Surrogate-model predictions

Task: estimate the ML-predicted r2SCAN+rVV10 result for a film of WTe2(001) on SnS(100) (remark: this method failed a lab check: work of separation).
Answer: work per unit area to separate the interface into two free surfaces 0.34 J m-2

Task: estimate the ML-predicted r2SCAN+rVV10 result for Ni(001) on Mo-ended Mo2B(001) (CuAl2 type) (remark: this method has passed no lab check, and failed one on pairs that react).
Answer: reversible work per unit area to separate the interface into two free surfaces 4.84 J m-2

Q: What does ML-predicted r2SCAN+rVV10 give for I-42d AgGaSe2(110) on R-3m CsICl2(01-12)?
A: The work per unit area to separate the interface into two free surfaces is 0.32 J m-2.

Q: What does ML-predicted r2SCAN+rVV10 give for a film of BaZrN2(001) on Ba2CaWO6(001)?
A: The work per unit area to separate the interface into two free surfaces is 2.4 J m-2.

Task: estimate the ML-predicted r2SCAN+rVV10 result for a film of PtSi(100) on CuS2(100).
Answer: work per unit area to separate the interface into two free surfaces 1.24 J m-2

Q: What does ML-predicted r2SCAN+rVV10 give for a film of Mo3Ge(111) on Os(0001)?
A: The work per unit area to separate the interface into two free surfaces is 5.22 J m-2.

Q: What does ML-predicted r2SCAN+rVV10 give for I4/mmm Ba2ZnN2(101) on I-42d AgInS2(110)?
A: The work per unit area to separate the interface into two free surfaces is 0.57 J m-2.

Task: estimate the ML-predicted r2SCAN+rVV10 result for a film of AlGaN2(100) [wurtzite (11-20)] on Na2HgO2(001).
Answer: work per unit area to separate the interface into two free surfaces 0.73 J m-2

Q: What does ML-predicted r2SCAN+rVV10 give for Fm-3m NbN(100) on P63/mmc La(0001)?
A: The work per unit area to separate the interface into two free surfaces is 2.35 J m-2.

Task: estimate the ML-predicted r2SCAN+rVV10 result for a film of Sr3Sn2O7(100) on SrO(100).
Answer: work per unit area to separate the interface into two free surfaces 0.63 J m-2

Q: What does ML-predicted r2SCAN+rVV10 give for a film of cubic CdS(100) on Ba2PbO4(001)?
A: The work per unit area to separate the interface into two free surfaces is 0.84 J m-2.

Task: estimate the ML-predicted r2SCAN+rVV10 result for a film of HoMg(110) on Cu(110).
Answer: work per unit area to separate the interface into two free surfaces 2.89 J m-2

Task: estimate the ML-predicted r2SCAN+rVV10 result for a film of Pd2Ge(10-10) on SiC(110) [F-43m] (remark: this method failed a lab check: work of separation).
Answer: work per unit area to separate the interface into two free surfaces 2.71 J m-2

Task: estimate the ML-predicted r2SCAN+rVV10 result for Cmcm CrB(010) on Cmcm CaAg(001).
Answer: work per unit area to separate the interface into two free surfaces 2.19 J m-2

Q: What does ML-predicted r2SCAN+rVV10 give for a film of HfC(100) on InGaO3(10-12) (remark: this method failed a lab check: work of separation)?
A: The work per unit area to separate the interface into two free surfaces is 2.09 J m-2.

Task: estimate the ML-predicted r2SCAN+rVV10 result for a film of RbTbS2(10-14) on PbI2(0001).
Answer: work per unit area to separate the interface into two free surfaces 0.24 J m-2

Q: What does ML-predicted r2SCAN+rVV10 give for Pnma Ni2Ge(100) on I-43d Bi4Ge3O12(100) (remark: this method failed a lab check: work of separation)?
A: The work per unit area to separate the interface into two free surfaces is 1.14 J m-2.

Q: What does ML-predicted r2SCAN+rVV10 give for a film of Co2Si(001) on KAlF4(001) (remark: this method failed a lab check: work of separation)?
A: The work per unit area to separate the interface into two free surfaces is 0.25 J m-2.

Q: What does ML-predicted r2SCAN+rVV10 give for a film of Fe3C(110) on SiC2N4(111) (remark: this method failed a lab check: work of separation)?
A: The work per unit area to separate the interface into two free surfaces is 1.47 J m-2.

Task: estimate the ML-predicted r2SCAN+rVV10 result for a film of Hf2Te(001) on Sm(0001).
Answer: work per unit area to separate the interface into two free surfaces 1.81 J m-2

Q: What does ML-predicted r2SCAN+rVV10 give for a film of ZrMo2(100) on monoclinic BiVO4(010) (remark: this method failed a lab check: work of separation)?
A: The work per unit area to separate the interface into two free surfaces is 2.86 J m-2.

Q: What does ML-predicted r2SCAN+rVV10 give for a film of Ni2Si(001) on V3B2(100)?
A: The work per unit area to separate the interface into two free surfaces is 5.22 J m-2.

Task: estimate the ML-predicted r2SCAN+rVV10 result for a film of Ta2N(10-10) on BaSnF6(01-12) (remark: this method failed a lab check: work of separation).
Answer: work per unit area to separate the interface into two free surfaces 1.76 J m-2

Q: What does ML-predicted r2SCAN+rVV10 give for K(110) on PbF2(110) (fluorite structure) (remark: this method failed a lab check: a work of adhesion's change between two substrates)?
A: The reversible work per unit area to separate the interface into two free surfaces is 0.49 J m-2.